Machine-learning estimates, not calculations

ML-estimated HSE06 predicts that P on the Hf sublattice and one Al atom in place of a host Hf atom on neighbouring sites in monoclinic HfO2 in P21/c has a binding energy associated with Al_Hf(-1) + P_Hf(-1) → Al_Hf–P_Hf(-2) of 0.23 eV.
ML-predicted HSE06 predicts that the first-neighbour pair formed by one Cu atom in an interstitial position and Cl on the S sublattice in zinc-blende ZnS in F-43m has a binding energy (positive if they attract) (Fermi level at the conduction band's bottom) of 0.85 eV.
ML-predicted HSE06 gives Li at an interstitial site next to a single H interstitial in quartz-type GeO2 a binding energy of the complex formed via H_i(+1) + Li_i(+1) → H_i–Li_i(+2) of -0.64 eV.
surrogate HSE06 predicts that Mn on B's site next to Si on B's site in h-BN in P63/mmc has a binding energy (attraction positive) for Mn_B(-1) + Si_B(0) → Mn_B–Si_B(-1) of 0.9 eV.
ML-predicted HSE06 gives the first-neighbour pair formed by the S_O substitutional defect and N substituting for O in litharge-type SnO a binding energy with the Fermi level at mid-gap of 0.02 eV.
surrogate HSE06 gives a nearest-neighbor pair of a copper atom at an interstitial site and the selenium vacancy in 2H-WSe2 in P63/mmc a neutral complex dissociation energy of 1.44 eV.
ML-predicted HSE06 gives the C_Al-Sn_Al complex in α-Al2O3 a complex binding energy, C_Al(-1) + Sn_Al(+1) → C_Al–Sn_Al(0) of 1.34 eV.
ML-estimated HSE06 gives substitutional germanium on the beryllium sublattice paired with a missing oxygen atom in wurtzite BeO a pair binding energy (Ge_Be(-1) + v_O(0) → Ge_Be–v_O(-1)) of 3.98 eV.
ML-HSE06 gives the V_O defect immediately neighbouring one Te atom in place of a host O atom in bixbyite In2O3 an energy gain upon Te_O(+2) + v_O(+2) → Te_O–v_O(+4) of -0.28 eV.
ML-estimated HSE06 predicts that B on Si's site next to interstitial O in low quartz (SiO2) has a binding energy when E_F lies at the valence band's top of 1.84 eV.
estimated HSE06 gives the nearest-neighbour configuration of C on the Cu sublattice and the In_Cu substitutional defect in Cu2O in Pn-3m a complex binding energy with E_F at the conduction band's bottom of 0.28 eV.
ML-HSE06 predicts that a nearest-neighbor pair of an O atom at an interstitial site and a Fe interstitial in diamond cubic Si in Fd-3m has a Fermi-level-dependent binding energy at the conduction band's bottom of 0.43 eV.
surrogate HSE06 predicts that interstitial H and Co at an interstitial site on neighbouring sites in Ge-I has a E_B (neutral) of 1.5 eV.
surrogate HSE06 predicts that a complex of an Ag atom occupying a Zr site and a Be atom occupying a Zr site in monoclinic ZrO2 has a pair binding energy (Ag_Zr(0) + Be_Zr(+1) → Ag_Zr–Be_Zr(+1)) of 1.24 eV.
ML-HSE06 predicts that As on Ga's site next to Ca on Ga's site in monoclinic Ga2O3 has a charge-neutral pair binding energy of 2.66 eV.
ML-estimated HSE06 predicts that the As_C-C_i pair in 4H-SiC in P63mc has a binding energy (positive if they attract) (As_C(+1) + C_i(+2) → As_C–C_i(+3)) of -0.77 eV.